Values estimated by a neural network for known or invented materials (not simulated directly):

When the V-Rh-Al compound V2Rh9Al (No. 123) is calculated with ML-DFT-r2SCAN, the cohesive energy of the solid is 5.64 eV per atom. We ran ML-r2SCAN+rVV10 on Na4B3CSe10 (No. 15) and found that its cohesive energy of the solid is 3.74 eV per atom. We ran ML-r2SCAN+rVV10 on CdAg4Te6Pb (Imm2) and found that its cohesive energy of the solid is 2.76 eV per atom. When (As4S4)(S8)4 (No. 21) is calculated with ML-r2SCAN+rVV10, the cohesive energy of the solid is 3.09 eV per atom. When the calcium zinc nitride Ca13Zn11N12 (No. 1) is calculated with ML-DFT-r2SCAN, the cohesive energy of the solid is 3.53 eV per atom. We ran ML-DFT-r2SCAN on Fe2CoNi (P2/m) and found that its cohesive energy of the solid is 4.77 eV per atom. We ran ML-DFT-r2SCAN on CsMnTc2O8 (P-3m1) and found that its cohesive energy of the solid is 4.98 eV per atom. When C10H10AgF6N4PSe (No. 18) is calculated with ML-r2SCAN+rVV10, the cohesive energy of the solid is 4.68 eV per atom. We ran ML-DFT-r2SCAN on Ta4Sn3Bi3Pd3Rh3 (No. 225) and found that its cohesive energy of the solid is 5.14 eV per atom. We ran ML-DFT-r2SCAN on ZnIn2SiO4 (No. 111) and found that its cohesive energy of the solid is 4.62 eV per atom. We ran ML-DFT-r2SCAN on Fe2CoAu (Fm-3m) and found that its cohesive energy of the solid is 4.23 eV per atom. When MgCd2P2 (P-3m1) is calculated with ML-DFT-r2SCAN, the cohesive energy of the solid is 2.48 eV per atom. When the Ti-Mo-Pd compound Ti5Mo4Pd (No. 90) is calculated with ML-DFT-r2SCAN, the cohesive energy of the solid is 5.19 eV per atom. We ran ML-r2SCAN+rVV10 on TiC2N6H12F6 (C2/m) and found that its cohesive energy of the solid is 4.20 eV per atom. We ran ML-DFT-r2SCAN on Hf15Zr18Ta3V11Au (No. 6) and found that its cohesive energy of the solid is 5.84 eV per atom. We ran ML-DFT-r2SCAN on TiSbO4F (No. 12) and found that its cohesive energy of the solid is 5.20 eV per atom. When HfSeO4 (No. 14) is calculated with ML-DFT-r2SCAN, the cohesive energy of the solid is 5.65 eV per atom. When Co3Si6Ge4W4 (No. 143) is calculated with ML-DFT-r2SCAN, the cohesive energy of the solid is 5.41 eV per atom. We ran ML-r2SCAN+rVV10 on Zn6As2Se3 (No. 119) and found that its cohesive energy of the solid is 2.71 eV per atom. We ran ML-DFT-r2SCAN on MgHg2Se3 (Imm2) and found that its cohesive energy of the solid is 2.36 eV per atom. When the Cr-Ir-Pb compound CrIr8Pb (No. 139) is calculated with ML-DFT-r2SCAN, the cohesive energy of the solid is 6.30 eV per atom. When the potassium scandium indium selenide K3Sc2InSe6 (No. 12) is calculated with ML-DFT-r2SCAN, the cohesive energy of the solid is 3.95 eV per atom. We ran ML-DFT-r2SCAN on the Y-Hf-Co-Zn compound YHfCo2Zn (No. 44) and found that its cohesive energy of the solid is 4.50 eV per atom. When the Ba-Ta-Al compound Ba2TaAl7 (No. 99) is calculated with ML-DFT-r2SCAN, the cohesive energy of the solid is 3.92 eV per atom.